1. cubic BaF2 (110) covered by tetragonal Mn3Ga (001), fit 3: ML-r2SCAN+rVV10 with HSE06 band edges (remark: this method failed a lab check) n-type Schottky barrier 2.27 eV
2. orthorhombic Sc2PdTe3 (Pnma, no. 62): ML-r2SCAN+rVV10 effective mass of electrons 0.82 m₀
3. (102)-oriented tetragonal FePd5Cu4 surface (P4/mmm, no. 123): ML-r²SCAN work function φ 4.76 eV
4. (103)-oriented tetragonal Fe3CoZn4 surface (I4/mmm, no. 139): ML-r²SCAN surface formation energy 1.74 J/m^2
5. monoclinic CsAuSiS3 (C2/m, no. 12): ML-r2SCAN+rVV10 effective mass (holes) 1.23 m₀
6. monoclinic Ta2Nb8Rh (C2/m, no. 12): ML-r2SCAN+D4 bulk elastic modulus 193 GPa
7. In0.5Ga0.5As/GaAs on GaAs0.5625P0.4375(001): ML-HSE06+SOC (remark: this method failed a lab check) conduction band offset of GaAs with respect to In0.5Ga0.5As 0.38 eV
8. amorphous Si71La21Ca8 oxide: ML-r²SCAN (remark: a learned potential made the glass) static k value 8.3
9. orthorhombic Al5Rh6Ge (Immm, no. 71): ML-r²SCAN plasma energy ħω_p 4.70 eV
10. cubic MgN (Pm-3n, no. 223): ML-r2SCAN+rVV10 estimated VBM–CBM gap 0.92 eV
11. hexagonal Na5Zn3Cd2Sn5Sb5 (P6_1, no. 169): ML-r²SCAN r2SCAN-BTE orientationally averaged lattice thermal conductivity at 300 K in the isotopically pure limit 0.60 W/m·K
12. (01-13)-oriented trigonal GaCu4AsSeS6 surface (P-3m1, no. 164): ML-r2SCAN+rVV10 work function φ 5.35 eV
13. orthorhombic potassium alanate (KAlH4) (Pnma, no. 62): ML-r²SCAN static εr 6.6
14. P4/ncc Sr3SiO5(101) on P42/mnm SnO2(101): ML-r2SCAN+rVV10 with HSE06 band edges valence band offset of Sr3SiO5 with respect to SnO2 0.81 eV
15. BaOF (C2/m), (10-1) surface, from the bulk band edges: ML-HSE06 ionization energy 5.31 eV
16. YGaO3/NaSbO3 heterojunction, (001) orientation, at the in-plane lattice constant of KNbO3: an ML model of a dielectric-dependent hybrid+SOC (remark: this method failed a lab check) valence band offset of YGaO3 with respect to NaSbO3 0.48 eV